Learned estimates of DFT results for known or invented materials (not simulated directly):

Crystal, Symmetry, Case, Theory, Remark, Result
film of a-Y2Ge2O7 on 1L-MoS2, -, -, ML-r2SCAN with hybrid band edges, a learned potential made the glass; this method failed a lab check, electron injection barrier 1.92 eV
F5RaSc, Cmcm, -, ML-DFT-r2SCAN, without LO-TO splitting, highest phonon wavenumber at q = 0 (without LO–TO splitting) 533 cm-1
Cl dissolved in Al at 450 K, -, -, ML-DFT-r2SCAN, -, grain-boundary segregation free energy ΔG_seg -1.41 eV
AsPt4, P-1, (1-10)-oriented surface, ML-RPBE, -, vacuum work function 5.09 eV
1L-ZrSe2 contacted by Ir(111), -, -, ML-r2SCAN+rVV10 with HSE06 band edges, this method failed a lab check, φBn 0.47 eV
La3GaTe6, Cmc21, Ga on Te's site, ML-DFT-HSE06, further charges may be stable, ε(0/-) − Ev 1.19 eV
Rh3SnZn2, P-3m1, (0001)-oriented surface, ML-r2SCAN+rVV10, -, vacuum work function 4.59 eV
GeS3Te4Y8, R-3m, -, ML-r2SCAN+rVV10, -, plasma frequency 2.91 eV